# Values estimated by a neural network for known or invented materials

SrInAlO4 (Pnma) was studied in ML-DD-RSH-CAM, where its predicted band gap equals 6.0 eV. Within ML-HSE06, Ir2Sn9 (P21/c) is found to have a predicted band gap of 0.0 eV. Within ML-HSE06, Ga2V2Se5 (P-3m1) is found to have a predicted band gap of 1.1 eV. Within ML-HSE06, Cu10Zn4PdGe5S20 (P1) is found to have a predicted band gap of 1.3 eV. Pa2Mo2O11 (P-1) was studied in ML-HSEsol, where its predicted band gap equals 4.0 eV. Within ML-DD-r2SCANH, BeC4O4·4H2O (Cmcm) is found to have a predicted band gap of 7.0 eV. Within ML-HSE06, Rb2SnTe3O12 (R-3m) is found to have a predicted band gap of 2.8 eV. Within ML-HSE06+D3, NaSrAlF6 (Pna21) is found to have a predicted band gap of 9.6 eV. Na4UO5 (I4/m) was studied in ML-HSE06, where its predicted band gap equals 4.1 eV. Within ML-HSEsol, Ca3ZnTe4 (I-42m) is found to have a predicted band gap of 3.0 eV. Within ML-HSE06 with spin-orbit coupling, SnCa2Te3 (Cc) is found to have a predicted band gap of 1.3 eV. Within ML-HSE06, Sr4Pd4O11 (Pm) is found to have a predicted band gap of 0.1 eV. Within ML-HSE06, AuMnZrS3 (Cmcm) is found to have a predicted band gap of 0.0 eV. K2MoYbSb2 (Pmc21) was studied in ML-HSE06, where its predicted band gap equals 0.4 eV. La3GdHf3V3AgO20 (P1) was studied in an ML model of an optimally tuned hybrid with spin-orbit coupling, where its predicted band gap equals 4.1 eV. Within ML-HSE06, La10Bi5Au3Se12 (Pm-3m) is found to have a predicted band gap of 0.4 eV. Within ML-HSE06, C12F14AgCl7O3 (C2/c) is found to have a predicted band gap of 4.1 eV. Within ML-PBE0, H22C18N2O5 (P21) is found to have a predicted band gap of 5.0 eV. Ba3B2S6 (C2/m) was studied in ML-HSE06, where its predicted band gap equals 3.0 eV. Within ML-HSE06, Sr3Sn4O (P21/c) is found to have a predicted band gap of 0.6 eV. Within ML-G0W0 with spin-orbit coupling, La11Lu3BeO22 (Cm) is found to have a predicted band gap of 5.4 eV. ordered Sr0.75Ca0.25FeGe (Imm2) was studied in ML-HSE06, where its predicted band gap equals 0.0 eV. Cs2LaSbSe7S6 (P21/c) was studied in ML-DD-r2SCANH with spin-orbit coupling, where its predicted band gap equals 2.6 eV. Bi2SO6 (I41/acd) was studied in ML-GW (G₀W₀@r2SCAN), where its predicted band gap equals 4.4 eV. Within ML-HSE06, LaHfNi2BiSb (P-4m2) is found to have a predicted band gap of 0.0 eV. Within ML-HSE06, Li2Cu4S3 (P-421c) is found to have a predicted band gap of 1.7 eV. Within ML-HSE06, ZnMnScO4 (Cmcm) is found to have a predicted band gap of 2.6 eV. Within ML-HSE06, BaNbSbO6 (P-31c) is found to have a predicted band gap of 4.2 eV. Within ML-GW (G₀W₀@r2SCAN), CsLi2AlO3 (Ama2) is found to have a predicted band gap of 6.9 eV. K2CeP3Br13Cl2 (Cc) was studied in ML-HSE06, where its predicted band gap equals 1.8 eV. Mg3Zn11O14 (P-1) was studied in ML-HSE06, where its predicted band gap equals 3.0 eV. Within ML-HSE06, Be4Ge4S7Cl8O (P1) is found to have a predicted band gap of 3.7 eV.